Surrogate-model predictions

Compound	Space group	System	Method	Result
α-quartz SiO2	P3221	Cu on the Si site paired with Nb on the Si site	ML-predicted HSE06	stabilization energy of the pair in Cu_Si(-3) + Nb_Si(0) → Cu_Si–Nb_Si(-3) 0.73 eV
Si-I	-	interstitial vanadium atom adjacent to substitutional Se	ML-HSE	binding energy (positive if they attract) (Se_Si(0) + vanadium_i(0) → Se_Si–vanadium_i(0)) 1.23 eV
monoclinic HfO2	P21/c	W-on-Hf substitution with Cd at a site normally held by Hf as its nearest neighbour	ML-HSE06	complex binding energy for total charge -2 0.14 eV
α-Al2O3	-	Zn on the Al sublattice immediately neighbouring substitutional Ba on the Al site	ML-HSE06	fixed-charge binding energy for Ba_Al(+1) + Zn_Al(0) → Ba_Al–Zn_Al(+1) 0.87 eV
2H-AlN	-	Na substituting for Al adjacent to the Na_i defect	ML-HSE06	pair binding energy at total charge 0 1.17 eV
wurtzite GaN	P63mc	Nb in place of one Ga atom paired with a Ni atom at an interstitial site	surrogate HSE06	binding energy of the 0 complex 0.54 eV
bulk hexagonal BN	-	Mg on the B site beside a Ca atom occupying a B site	ML-estimated HSE06	energy released by the reaction Ca_B(0) + Mg_B(-1) → Ca_B–Mg_B(-1) 1.28 eV
monoclinic ZrO2	-	nearest-neighbour configuration of one N atom in place of a host O atom and an extra O atom between lattice sites	ML-HSE06	binding energy of the +5 complex 1.87 eV
4H-silicon carbide	P63mc, No. 186	B-on-C substitution adjacent to a vanadium-on-C substitution	ML-predicted HSE06	association energy (EF at the CBM, positive means attraction) -0.22 eV
HfZrO4	Pc	substitutional As on the Hf sublattice next to interstitial H, an ordered alloy	ML-predicted HSE06	reaction energy gain for As_Hf(-1) + H_i(+1) → As_Hf–H_i(0) 0.78 eV